Learned estimates of DFT results for real and hypothetical materials

Y₂Rh in I4/mmm / ML-r²SCAN / plasma frequency 3.9 eV
La₃EuSi₂Ni₄Sn₆ in Cmmm / ML-r²SCAN / plasma frequency 2.7 eV
Sr₂YZn₅Ga₃Ge₆ in P4 / ML-r2SCAN, from the Fermi surface / mean plasma energy ħω_p 4.0 eV
ZrCr₂ in I4₁/amd / ML-r²SCAN / plasma frequency 2.5 eV
CaRh₆Sn₄ in P6̄m2 / ML-r²SCAN / plasma frequency 3.0 eV
Y9SbPd6Pt3 in P21212 / ML-r²SCAN / plasma frequency 2.4 eV
NbCrInC in Fm3̄m / ML-r²SCAN / plasma frequency 2.8 eV
Sc₂HfZn in P4/mmm / ML-r²SCAN / plasma frequency 3.2 eV
Hf₃Al₂Zn₄Rh₁₂ in Pmmm / ML-r²SCAN / plasma frequency 3.7 eV
Ir₄SnBi₁₂ in Im3̄ / ML-r2SCAN+rVV10 / plasma frequency 2.5 eV
Ti₂SiCu in Fm3̄m / ML-r²SCAN / plasma frequency 3.4 eV
Li₂MgCd₂Ge₂ in R3̄m / ML-r²SCAN / plasma frequency 3.1 eV
Sc₄Ag₂In₅ in P2/m / ML-r²SCAN / plasma frequency 3.5 eV
YMg₂SnN in P4/mmm / ML-r²SCAN / plasma frequency 1.4 eV
Mg₄Rh₅Ga in P4/mmm / ML-r²SCAN / plasma frequency 6.2 eV
Fe₂Rh₃Ir₄ in C2/m / ML-r²SCAN / plasma frequency 3.4 eV
MnIn₂Cu₅OF₂₀ in I4mm / ML-r²SCAN / plasma frequency 0.6 eV
Sr₃Ca₂Pd₂ in C2/m / ML-r²SCAN / plasma frequency 2.6 eV
Zr₃Mn₄Fe₂Ge₆ in P1̄ / ML-r²SCAN / plasma frequency 1.7 eV
Sc₃NiC₄ in Immm / ML-r²SCAN / plasma frequency 2.7 eV
Sm9NpPa2N12 in P2/c / ML-r²SCAN / plasma frequency 2.6 eV
Mo₂Pt in I4/mmm / ML-r2SCAN, from the Fermi surface / mean plasma energy ħω_p 6.1 eV
YPd8Ta3 in R3m / ML-r²SCAN / plasma frequency 3.1 eV
K21Si14Bi12Pt23 in P-62m / ML-r²SCAN / plasma frequency 2.1 eV
TaAgAu₂F₄ in P3m1 / ML-r²SCAN / plasma frequency 3.9 eV
Zr6AgSb4Se5 in R3m / ML-r2SCAN+rVV10 / plasma frequency 2.6 eV
V₂Cu₂Al₃ in Pmma / ML-r²SCAN / plasma frequency 2.6 eV
Ta2Ga10RuAu3 in Pmmm / ML-r²SCAN / plasma frequency 3.4 eV
Y2FeRhGa in Imm2 / ML-r²SCAN / plasma frequency 2.8 eV
NaRhBi in Pnma / ML-r2SCAN+rVV10, from the Fermi surface / mean plasma energy ħω_p 3.7 eV
AgHg₇As₁₆ in Cmmm / ML-r2SCAN+rVV10 / plasma frequency 2.7 eV
Al₃In₉Rh₂W₃ in P6₃ / ML-r²SCAN / plasma frequency 2.5 eV